# Machine-learning estimates for known or invented materials (not calculations)

| Compound | Method | Remark | Predicted Tauc gap [eV] |
|---|---|---|---|
| a-TiSiAlON (29.9 at.% Ti, 7.4 at.% Si, 1.6 at.% Al, 30 at.% O and 31.2 at.% N) | ML-r2SCAN with HSE06's shift | a learned potential made the glass; this method failed a lab check | 3.04 |
| amorphous silicon titanium potassium oxide (Ti/(Si+Ti+K) = 0.28, K/(Si+Ti+K) = 0.1) | ML-r2SCAN with HSE06's shift | a learned potential made the glass; this method failed a lab check | 4.72 |
| amorphous As32Mg16Se52 | ML-r2SCAN with HSE06's shift | a learned potential made the glass; this method failed a lab check | 1.82 |
| amorphous Al50Zr36Mo14 oxide | ML-r2SCAN with HSE06's shift | a learned potential made the glass; this method failed a lab check | 4.06 |
| a-Se-Sb-La (32 at.% Sb and 15 at.% La, balance Se) | ML-r2SCAN with HSE06's shift | a learned potential made the glass; this method failed a lab check | 1.37 |
| a-SrSiON (29.3 at.% Sr, 16.5 at.% Si, 38.5 at.% O and 15.7 at.% N) | ML-r2SCAN with HSE06's shift | a learned potential made the glass; this method failed a lab check | 3.67 |
| amorphous indium tin niobium silicon oxide (Sn/(In+Sn+Nb+Si) = 0.31, Nb/(In+Sn+Nb+Si) = 0.28, Si/(In+Sn+Nb+Si) = 0.04) | ML-r2SCAN with HSE06's shift | a learned potential made the glass; this method failed a lab check | 3.54 |
| amorphous silicon strontium niobium boron oxide (Sr/(Si+Sr+Nb+B) = 0.23, Nb/(Si+Sr+Nb+B) = 0.13, B/(Si+Sr+Nb+B) = 0.12) | ML-r2SCAN with HSE06's shift | a learned potential made the glass; this method failed a lab check | 4.81 |
| amorphous lanthanum aluminum calcium oxide (Al/(La+Al+Ca) = 0.26, Ca/(La+Al+Ca) = 0.14) | ML-r2SCAN with HSE06's shift | a learned potential made the glass; this method failed a lab check | 5.21 |
| a-Al-La-O (cation ratio Al:La = 91:9) | ML-r2SCAN with HSE06's shift | a learned potential made the glass; this method failed a lab check | 6.28 |
| a-Te-Ge-Ga (36 at.% Ge and 25 at.% Ga, balance Te) | ML-r2SCAN with HSE06's shift | a learned potential made the glass; this method failed a lab check | 0.66 |
| amorphous silicon zinc lanthanum oxide (Zn/(Si+Zn+La) = 0.29, La/(Si+Zn+La) = 0.13) | ML-r2SCAN with HSE06's shift | a learned potential made the glass; this method failed a lab check | 5.60 |